# Machine-learning estimates for materials that may not exist (not first-principles results)

WC in contact with F-terminated diamond(110) | ML-DFT (r2SCAN) | interfacial energy per unit area (γ_int) -1.3 J/m²
Mg5CrMoSe7O (P-1), substitutional Re on the Mo site | an ML model of the study of a defect (r²SCAN+rVV10, against HSE06's band edges) (remark: further charges may be stable) | ΔHf of the defect at EF = E_VBM + Eg/2 in its most favorable growth limit 0.8 eV
C16H17ClN2O3 (P-1) | ML-r²SCAN+rVV10 | CBM effective mass 8 m_e
WRh gate on a-HfO2 | ML-DFT (r2SCAN) (remark: a learned potential made the glass; this method failed a lab check) | effective metal work function 4.2 eV
(100) TlAgSe surface (Pnma) | ML-DFT (r2SCAN) | ionization potential 3.9 eV
BaSe3 (P-421m), substitutional As on the Se site, Δμ at the growth limit of lowest defect ΔHf | ML-r²SCAN+rVV10 with HSE06 band edges (remark: further charges may be stable) | ΔHf (EF = E_VBM + Eg/2) 0.8 eV
CaP7 (P21/c) | ML-DFT (r2SCAN) (remark: without LO-TO splitting) | highest phonon wavenumber at q = 0 (without LO–TO splitting) 485 cm-1
amorphous Zr0.7La0.17Si0.13O1.915 | ML-r²SCAN+rVV10 (remark: a learned potential made the glass) | density ρ 5.3 g/cm3
Sr3Hf on amorphous SiO2 | ML-DFT (r2SCAN) (remark: a learned potential made the glass; this method failed a lab check) | effective metal work function 2.9 eV
C5H15NO6P2 (P-1), C diffusing interstitially, ion charge: 2, path: the easiest | ML-r²SCAN+rVV10 on a learned potential's paths | migration energy ΔEm 0.6 eV
Al2Ge5O13 (C2/c) | ML-DFT (r2SCAN) | ion-clamped dielectric constant 3.7
(0001) NaNb9C6Se6 surface (P-31m) | an ML model of the study of adsorption in HSE06+D4 (starting from r²SCAN's structures) | HSE06-D4 Ead of H 0.5 eV
monolayer GaSe/Au(110) | ML-r²SCAN+rVV10 | rigid work of separation 0.6 J/m²
CaCr2CdO8 (Imm2), O vacancy | ML-DD-RSH-CAM (remark: further charges may be stable) | (+/0) donor level above the valence band 4.3 eV
(110) IrP surface (I41md) | ML-DFT (r2SCAN) | work function φ 5.2 eV
interface of CaGeO3 with AgNbO3 (substrate: CaTiO3(001)) | an ML model of a dielectric-dependent hybrid with spin–orbit coupling (remark: this method failed a lab check) | valence band discontinuity ΔEv (positive if higher in CaGeO3) -1.5 eV